formula & space group & theory & predicted least direct gap [eV] \\
\hline
Mo3Ga2InLa3O18 & P1 & ML-r2SCAN & 3.29 \\
Zn2Si2O7 & R3 & ML-r2SCAN+U & 3.68 \\
CeTl2O3 & C2/m & ML-r2SCAN & 1.37 \\
TaLuSn2Te6 & I4/m & ML-HSE06 & 0.61 \\